ML estimates (not calculations).

Q: What does ML-r2SCAN give for amorphous Ge56S31Y8Ta5 oxynitride with 20% N (remark: a learned potential made the glass)?
A: The formation energy is -2.0 eV per atom.

Task: estimate the ML-r2SCAN result for a-Sc0.58Al0.42O1.5 (remark: a learned potential made the glass).
Answer: formation energy -3.4 eV per atom

Task: estimate the ML-r2SCAN+D3 result for a-As0.53Te0.47 (remark: a learned potential made the glass).
Answer: formation energy 0.1 eV per atom

Task: estimate the ML-r2SCAN result for amorphous La66Si29Ti5 oxide (remark: a learned potential made the glass).
Answer: formation energy -3.5 eV per atom

Task: estimate the ML-r2SCAN result for amorphous As oxynitride with 5% N (remark: a learned potential made the glass).
Answer: formation energy -1.7 eV per atom

Task: estimate the ML-r2SCAN result for amorphous gallium tantalum oxynitride (Ta/(Ga+Ta) = 0.09, N/(N+O) = 0.05) (remark: a learned potential made the glass).
Answer: formation energy -2.2 eV per atom

Task: estimate the ML-r2SCAN+D3 result for a-Se0.42S0.22Ge0.13Ga0.13Sb0.1 (remark: a learned potential made the glass).
Answer: formation energy -0.3 eV per atom

Task: estimate the ML-r2SCAN+D3 result for a-S0.76Ga0.15As0.09 (remark: a learned potential made the glass).
Answer: formation energy -0.2 eV per atom

Q: What does ML-r2SCAN+D3 give for a-S0.49As0.34Se0.09Si0.08 (remark: a learned potential made the glass)?
A: The formation energy is -0.2 eV per atom.

Task: estimate the ML-r2SCAN result for a-Si0.55La0.39Ti0.06O1.81 (remark: a learned potential made the glass).
Answer: formation energy -3.3 eV per atom

Q: What does ML-r2SCAN give for amorphous Si85Sc15 oxynitride with 23% N (remark: a learned potential made the glass)?
A: The formation energy is -2.5 eV per atom.

Q: What does ML-r2SCAN+D3 give for a-Se0.62Sb0.2Ga0.18 (remark: a learned potential made the glass)?
A: The formation energy is -0.4 eV per atom.

Q: What does ML-r2SCAN+D3 give for a-S0.48Si0.16Sb0.13Se0.13As0.1 (remark: a learned potential made the glass)?
A: The formation energy is -0.4 eV per atom.

Q: What does ML-r2SCAN+D3 give for a-Se0.51Ge0.36Si0.13 (remark: a learned potential made the glass)?
A: The formation energy is -0.2 eV per atom.

Q: What does ML-r2SCAN+D3 give for a-Te0.46Ge0.26Sb0.23Si0.05 (remark: a learned potential made the glass)?
A: The formation energy is 0.1 eV per atom.

Q: What does ML-r2SCAN give for Si₀.₈₄Ta₀.₁Sr₀.₀₆Ox glass (remark: a learned potential made the glass)?
A: The formation energy is -2.9 eV per atom.

Q: What does ML-r2SCAN+D3 give for a-As0.41Se0.34Te0.25 (remark: a learned potential made the glass)?
A: The formation energy is 0.0 eV per atom.

Q: What does ML-r2SCAN+D3 give for a-Ga0.62S0.26As0.12 (remark: a learned potential made the glass)?
A: The formation energy is -0.4 eV per atom.

Task: estimate the ML-r2SCAN result for amorphous silicon strontium oxynitride (Sr/(Si+Sr) = 0.05, N/(N+O) = 0.3) (remark: a learned potential made the glass).
Answer: formation energy -2.3 eV per atom

Q: What does ML-r2SCAN+D3 give for amorphous Ge52Te31Se17 (remark: a learned potential made the glass)?
A: The formation energy is 0.0 eV per atom.

Task: estimate the ML-r2SCAN+D3 result for a-Se0.6As0.23Ge0.17 (remark: a learned potential made the glass).
Answer: formation energy -0.1 eV per atom

Task: estimate the ML-r2SCAN result for amorphous silicon scandium aluminum strontium oxynitride (Sc/(Si+Sc+Al+Sr) = 0.34, Al/(Si+Sc+Al+Sr) = 0.18, Sr/(Si+Sc+Al+Sr) = 0.09, N/(N+O) = 0.34) (remark: a learned potential made the glass).
Answer: formation energy -2.6 eV per atom

Task: estimate the ML-r2SCAN result for amorphous Si80La18Ta2 oxide (remark: a learned potential made the glass).
Answer: formation energy -3.1 eV per atom

Task: estimate the ML-r2SCAN result for amorphous silicon yttrium lanthanum oxynitride (Y/(Si+Y+La) = 0.17, La/(Si+Y+La) = 0.07, N/(N+O) = 0.36) (remark: a learned potential made the glass).
Answer: formation energy -2.4 eV per atom